compound  symmetry  case  method  HSE06-calculated hydrogen adsorption energy ΔE_H [eV]
Al₃Zn₄F₁₂  Im-3  (110) slab  an ML model of the study of adsorption in HSE06 (starting from r2SCAN+rVV10's structures)  -0.20